compound & method & interfacial energy σ [J/m^2] \\
\hline
ZrRu2/Ga2AsP (001) Schottky contact & ML-r2SCAN meta-GGA & 0.2 \\
Ti2Ga on ZnO(10-10) & ML-r2SCAN meta-GGA & -2.1 \\
V2B3/diamond (110) Schottky contact & ML-r2SCAN meta-GGA & 4.4 \\
Ti3Pt/CdS (0001) Schottky contact & ML-r2SCAN meta-GGA & -0.9 \\
CaGe2 on AlN(000-1) & ML-r2SCAN meta-GGA & 1.5 \\
TiNi/F-terminated diamond (001) Schottky contact & ML-r2SCAN meta-GGA & -2.2 \\
YB2/CdTe (001) Schottky contact & ML-r2SCAN meta-GGA & 0.3 \\
HfRu/AlGaAs2 (001) Schottky contact & ML-r2SCAN meta-GGA & 1.1 \\
ZrZn2/Ge (111) Schottky contact & ML-r2SCAN meta-GGA & 0.2 \\
CuTe/AlAs (001) Schottky contact & ML-r2SCAN meta-GGA & 0.6 \\
ZrSi2/ZnO (000-1) Schottky contact & ML-r2SCAN meta-GGA & -2.9 \\
MoAl5/diamond (001) Schottky contact & ML-r2SCAN meta-GGA & 3.7 \\
BeCu/β-Ga2O3 (001) Schottky contact & ML-r2SCAN meta-GGA & -1.7 \\
Cr2AlC/SiGe (001) Schottky contact & ML-r2SCAN meta-GGA & 1.2 \\
RhGe/H-terminated diamond (110) Schottky contact & ML-r2SCAN meta-GGA & 0.5 \\
Mo2B/diamond (111) Schottky contact & ML-r2SCAN meta-GGA & 3.8 \\